Estimated by a model fitted to DFT

* Cmcm Hf3AlN(010) on P63/mmc V2AlC(0001): ML-estimated r2SCAN+rVV10 work of separation 4.36 J/m²